crystalline Ti3CaN4 on amorphous Al2O3
functional: ML-r2SCAN
remark: a learned potential made the glass
ideal work of separation with unrelaxed surfaces: 1.4 J m⁻²

Sr2Tm2AlSi5 (Immm)
functional: ML-r2SCAN
B0: 72 GPa

RuTaO3N (C2/m, #12)
functional: ML-r²SCAN+U
static dielectric constant κ: 24

MnCoRhGe (F-43m, #216)
functional: ML-r2SCAN
remark: without LO-TO splitting
highest phonon wavenumber at q = 0 (without LO–TO splitting): 251 cm⁻¹

CaLa2MnRuO7 (R-3, #148)
functional: ML-r²SCAN and HSE06
static dielectric constant κ: 28

crystalline TiN/amorphous HfSiO4, interfacial oxygen 7 nm⁻²
functional: ML-r2SCAN
remark: a learned potential made the glass; this method failed a lab check
effective work function: 5.8 eV

AlP/InSb0.1875P0.8125 heterostructure, pseudomorphic on Al0.1875Ga0.8125As(001)
functional: ML-HSE06 + SOC
remark: this method failed a lab check
ΔEv (AlP relative to InP0.8125Sb0.1875): -1.2 eV

GeSi5 (Pmma, #51)
functional: ML-r²SCAN+rVV10
direction-averaged phonon thermal conductivity of the isotopically pure crystal at 300 K from the Boltzmann transport equation with r2SCAN: 62 W/(m·K)